Estimates, from a fitted model

ML-estimated bandgap [electronvolts]
Ba₅As₂O₁₀: 4.66
AlKS6Se2: 2.44
Li₂HgGe₂Se₆: 1.94
Sm(AgS)3: 1.77
Rb2NaGdI5.85Cl0.15: 3.30
Mo₆GaNa₉O₂₄: 3.98
BaTe₇Sb₄: 0.42
Bi₂Te₀.₅₂Se₂.₄₈: 0.28